Surrogate-model predictions

surrogate r²SCAN+rVV10 predicts that the P42/nmc Nb4O5(100)/P42/mnm RuO2(110) interface has a separation work of 5 J/m².
surrogate r²SCAN+rVV10 predicts that the P-3m1 ZrTe2(0001)/Pm-3m PrHg(110) interface has a separation work of 1.16 J/m².